Estimated by a model fitted to DFT

4H-SiC, B at a site normally held by C in the first coordination shell of a single W atom replacing Si
functional: surrogate HSE06
binding energy of the pair in charge state +1: 1.89 eV

α-quartz SiO2, Lu on Si's site next to S on O's site
functional: ML-estimated HSE06
binding energy (positive if they attract) (between neutral defects): 1.98 eV

zinc-blende GaAs, nearest-neighbor pair of selenium substituting for arsenic and hafnium on the gallium site
functional: ML-HSE06
association energy for Hf_Ga(+1) + Se_As(+1) → Hf_Ga–Se_As(+2): -0.35 eV

diamond-cubic Ge, B on Ge's site next to interstitial Ni
functional: surrogate HSE06
binding energy (Fermi level at the conduction band's bottom): 0.18 eV

bixbyite In2O3 (Ia-3), Mo on In's site next to S on O's site
functional: surrogate HSE06
binding energy associated with Mo_In(+3) + S_O(+4) → Mo_In–S_O(+7): -3.21 eV

beta-Si3N4, complex of Cd substituting for Si and a Hf_Si substitution
functional: surrogate HSE06
binding energy evaluated at mid-gap: 0.14 eV

α-Al2O3, S on O's site next to W on Al's site
functional: surrogate HSE06
binding energy (positive if they attract) (between neutral defects): 0.68 eV

HfZrO4 (Pc), Ti_Hf-Zn_Zr pair, an ordered alloy
functional: estimated HSE06
binding energy (positive if they attract) (Ti_Hf(0) + Zn_Zr(0) → Ti_Hf–Zn_Zr(0)): 0.4 eV

monoclinic HfO2, As on Hf's site next to N on O's site
functional: estimated HSE06
binding energy (attraction positive) for As_Hf(+1) + N_O(+4) → As_Hf–N_O(+5): 0.25 eV

silicon, Bi at a site normally held by Si and one Cl atom in an interstitial position on neighbouring sites
functional: surrogate HSE06
defect-pair binding energy for Bi_Si(0) + Cl_i(0) → Bi_Si–Cl_i(0): 0.58 eV

BN (F-43m), Sc_B-Li_i complex
functional: ML-predicted HSE06
complex binding energy, Sc_B(0) + Li_i(-1) → Sc_B–Li_i(-1): 1.53 eV

sinoite (Si2N2O), F_N substitution paired with substitutional sodium on the silicon sublattice
functional: estimated HSE06
Fermi-level-dependent binding energy at mid-gap: 4.17 eV